Estimated by a model fitted to DFT

{"formula": "m-HfO₂", "case": "molybdenum-indium pair (MoHf–InHf)", "xc": "ML-HSE06", "binding energy E_b for In_Hf′ + Mo_Hf′ -> (In_Hf–Mo_Hf)′′ (> 0 is attractive) [eV]": -0.17}
{"formula": "ZnSe", "case": "diffusion of interstitial bismuth, singly positive", "xc": "ML-estimated HSE06", "migration barrier [eV]": 0.87}
{"formula": "orthorhombic Si₂N₂O", "sg": "Cmc2₁", "case": "diffusion of interstitial yttrium, triply positive", "xc": "surrogate r2SCAN", "migration barrier [eV]": 1.22}
{"formula": "argutite (GeO₂)", "case": "carbon-arsenic pair (CGe–AsGe)", "xc": "ML-predicted HSE06", "binding energy E_b for p-type limit, E_F = E_v (> 0 is attractive) [eV]": 0.09}
{"formula": "bixbyite In₂O₃", "sg": "Ia3̄", "case": "cadmium-aluminum pair (CdIn–AlIn)", "xc": "ML-predicted HSE06", "remark": "shallow levels aren't counted", "E_c − ε(+/0) [eV]": 2.09}
{"formula": "α-Al₂O₃", "case": "carbon-antimony pair (Cᵢ–Sb_Al)", "xc": "ML-predicted HSE06", "binding energy E_b for Sb_Al′′ + Cᵢ′′ -> (Sb_Al–Cᵢ)′′′′ (> 0 is attractive) [eV]": 0.11}
{"formula": "2H-MoS2", "sg": "P63/mmc", "case": "N on S's site next to Si on Mo's site", "xc": "ML-HSE06", "binding energy E_b for N_S′ + Si_Mo× -> (N_S–Si_Mo)′ (> 0 is attractive) [eV]": 0.31}
{"formula": "Si", "case": "manganese-beryllium pair (Mnᵢ–Be_Si)", "xc": "surrogate HSE06", "binding energy E_b for Be_Si′′ + Mnᵢ•• -> (Be_Si–Mnᵢ)× (> 0 is attractive) [eV]": 2.1}
{"formula": "GaAs", "case": "yttrium-gallium pair (YGa–GaAs)", "xc": "ML-estimated HSE06", "remark": "shallow levels aren't counted", "ε(−/2−) − E_v [eV]": 0.9}
{"formula": "AlN", "case": "tungsten-tungsten pair (WAl–WAl)", "xc": "surrogate HSE06", "remark": "shallow levels aren't counted", "ε(3+/2+) − E_v [eV]": 1.93}
{"formula": "Cu2O", "sg": "Pn-3m", "case": "Si on O's site next to Zn on Cu's site", "xc": "ML-estimated HSE06", "remark": "shallow levels aren't counted", "ε(+/0) − E_v [eV]": 1.56}
{"formula": "monoclinic ZrO2", "sg": "P21/c", "case": "Ga on Zr's site next to interstitial Co", "xc": "ML-predicted HSE06", "remark": "shallow levels aren't counted", "ε(2+/+) − E_v [eV]": 1.56}